Estimates, from a fitted model

Columns: ML-estimated fundamental band gap [eV]; ML-estimated formation enthalpy [eV/atom]; ML-estimated incompressibility [GPa]; ML-estimated volume per atom [Å³]; ML-estimated total thermal conductivity [W/(m K)]
S2SiSr2Te2: 2.11 -1.51 37 28.6 0.86
Au2BaO16S4: 2.48 -1.41 19 15.29 2.54
PbMo0.7W0.3O4: 3.43 -1.84 63 14.92 1.35
R3c Li0.05Na0.95NbO3: 3.54 -2.71 120 11.92 3.21
La0.9Ce0.1AsO3: 2.95 -2.74 100 14.65 2.10
NaLiZn0.2Hg0.8S2: 2.36 -1.00 36 20.6 0.92
Lu2Ta6SnPdO22: 3.06 -2.90 190 12.21 1.85
LiMgPS4: 3.48 -1.05 38 20.5 1.93
CoC2(SO)2: 2.83 -0.60 21 16.69 3.81
EuSb0.94Pt0.06O4: 3.40 -2.54 150 13.05 5.5
CaF9Re: 3.63 -2.66 21 14.13 1.14
SmFe0.96Cr0.04O3 (#62): 2.06 -2.84 180 11.61 4.83
B3Ba3Cu6O14: 2.07 -1.99 80 12.67 2.93
Cs2Sb2Se6Sn: 1.36 -0.68 19 33.6 0.483
KHoSe1.86O0.14 (#166): 3.10 -2.04 43 27.6 2.17
TlBr0.8Cl0.2: 2.77 -0.93 21 31.8 0.399
Sr2Sc0.8Ti0.2SbO6: 3.42 -3.02 160 12.85 3.55
EuCu2O2: 2.17 -1.69 80 14.51 2.13
Rb2Ag0.94Tl0.06PS4: 2.59 -0.87 21 27.7 0.51
Ca3Si0.4Ge0.6O: 0.81 -1.69 67 21.2 1.39
NaYb(PSe3)2: 1.33 -0.84 31 24.9 1.15
Sr0.15SePb0.85: 0.61 -0.73 51 29.0 0.87
Cd2Se4Sn: 1.51 -0.57 30 28.2 1.41
Al0.47La1.53ZnSe4 (#82): 2.24 -1.68 56 25.2 0.86